# ML estimates for possibly hypothetical materials

ZnMn(BO3)2 (R-3); ML-r²SCAN+U shifted to the HSE06 gap; long-wavelength refractive index 2.1
C2H2KClN2Te2 (No. 19); ML-r²SCAN+rVV10 shifted to the HSE06 gap; long-wavelength refractive index 2.2
Na2ReCl6 (No. 148); ML-r²SCAN+rVV10 shifted to the HSE06 gap; long-wavelength refractive index 1.9
K3HoS3 (No. 12); ML-r²SCAN+rVV10 shifted to the HSE06 gap; long-wavelength refractive index 1.9
RbBeGaCl4 (P21/m); ML-r²SCAN+rVV10 shifted to the HSE06 gap; long-wavelength refractive index 1.8
LaGdV2O8 (No. 119); ML-r²SCAN shifted to the HSE06 gap + spin-orbit coupling; long-wavelength refractive index 2.0
Gd3IO4Br4 (No. 38); ML-r²SCAN+rVV10 shifted to the HSE06 gap; long-wavelength refractive index 2.1
NaDyS2 (R-3m); ML-r²SCAN shifted to the HSE06 gap; long-wavelength refractive index 2.2
Si9F10BrNO (P-1); ML-r²SCAN+rVV10 shifted to the HSE06 gap; long-wavelength refractive index 1.9
Ge9H6CoN6O2 (C2/m); ML-r²SCAN+rVV10 shifted to the HSE06 gap; long-wavelength refractive index 2.1
LaEu2CN2F5 (No. 1); ML-r²SCAN shifted to the HSE06 gap; long-wavelength refractive index 1.8
Na2TaAsN4 (No. 82); ML-r²SCAN shifted to the HSE06 gap; long-wavelength refractive index 2.1
Y3ScSe4O2 (Ibam); ML-r²SCAN shifted to the HSE06 gap; long-wavelength refractive index 2.6
ordered Cs0.5Li1.5F3 (No. 1); ML-r²SCAN shifted to the HSE06 gap; long-wavelength refractive index 1.52
HfTa(PO4)3 (R3c); ML-r²SCAN shifted to the HSE06 gap; long-wavelength refractive index 1.7
NaBaZn2As8 (P-1); ML-r²SCAN+U+rVV10 shifted to the HSE06 gap; long-wavelength refractive index 3.4
Nb2TeO8 (No. 12); ML-r²SCAN shifted to the HSE06 gap; long-wavelength refractive index 2.0
K6ZnF8 (No. 148); ML-r²SCAN shifted to the HSE06 gap; long-wavelength refractive index 1.41
Tl2Ag2PuS4 (No. 12); ML-r²SCAN shifted to the HSE06 gap; long-wavelength refractive index 2.9
C16H24CoAs2O14S2 (No. 2); ML-r²SCAN+rVV10 shifted to the HSE06 gap; long-wavelength refractive index 1.7
Cs2TiSe2Te (No. 2); ML-r²SCAN+rVV10 shifted to the HSE06 gap; long-wavelength refractive index 2.2
K2HgPo (No. 225); ML-r²SCAN+rVV10 shifted to the HSE06 gap; long-wavelength refractive index 2.8
Sr2Ho(BO3)2Cl (No. 11); ML-r²SCAN shifted to the HSE06 gap; long-wavelength refractive index 1.7
Cs4KNa3Zr4Cl24 (P-31c); ML-r²SCAN+rVV10 shifted to the HSE06 gap; long-wavelength refractive index 1.7